Estimated by a model fitted to DFT

Task: estimate the estimated DFT (r2SCAN) result for diffusion of interstitial titanium in zinc-blende ZnS (+1 charge state).
Answer: migration barrier 1.39 eV

Q: What does ML-predicted hybrid DFT (HSE06) give for the barium-phosphorus pair (Ba_Si–P_Si) in alpha-quartz SiO2 (space group No. 154) (remark: shallow levels aren't counted)?
A: The trap depth E_c − E_t (−/3−) is 0.48 eV.

Q: What does ML-hybrid DFT (HSE06) give for the gallium-manganese pair (Ga_Al–Mn_i) in theta-Al2O3 (space group No. 12) (remark: shallow levels aren't counted)?
A: The trap level E_t − E_v (0/−) is 6.18 eV.

Task: estimate the ML-estimated hybrid DFT (HSE06) result for the niobium-tantalum pair (Nb_Hf–Ta_Hf) in baddeleyite-type HfO2 (remark: shallow levels aren't counted).
Answer: trap level E_t − E_v (+/0) 4.25 eV

Task: estimate the ML-predicted hybrid DFT (HSE06) result for Al on Si's site next to Re on Si's site in diamond cubic Si (space group Fd-3m).
Answer: binding energy ((Al_Si–Re_Si)²⁺ formed from Al_Si⁻ + Re_Si³⁺, positive = bound) 1.59 eV

Task: estimate the ML-hybrid DFT (HSE06) result for the niobium-silicon pair (Nb_Ga–Si_As) in zinc-blende GaAs (remark: shallow levels aren't counted).
Answer: trap level E_t − E_v (0/−) 1.12 eV

Task: estimate the ML-DFT (r2SCAN) result for vanadium migration by the interstitial mechanism in HfSiO4 (space group I41/amd) (zircon-type, charge +3).
Answer: migration barrier 0.84 eV

Task: estimate the ML-predicted hybrid DFT (HSE06) result for the titanium-oxygen pair (Ti_Ga–O_i) in zinc-blende GaP (space group No. 216) (remark: shallow levels aren't counted).
Answer: trap depth E_c − E_t (0/−) 0.36 eV